hexagonal cadmium indium gallium oxide Cd2InGaO5 (P6_3/mmc, No. 194); ML-DFT (r2SCAN); polaron binding energy for electrons 54 meV